# Learned estimates of DFT results for possibly hypothetical materials

orthorhombic GaMg4Si3 (space group No. 25) was studied in ML-DFT-r2SCAN, where its B_0 equals 65 GPa.